# Surrogate-model predictions for known or invented materials (not calculations)

## amorphous Si₀.₇₃La₀.₁₈Al₀.₀₉O₁.₈₆
ML-DFT (r2SCAN) results
remark: a learned potential made the glass
predicted bandgap with tail states: 4.5 eV